# Values estimated by a neural network (not first-principles results)

According to ML-RPBE, the (0001) surface of Zr3Cu3Al2 (P63/mcm) has a RPBE adsorption energy of CH3 of 0.04 eV.

At the ML-r2SCAN meta-GGA level, the Zn2NiSr2 (001) surface (C2/m, no. 12) shows a ΔE_H2O* (r2SCAN) of -0.75 eV.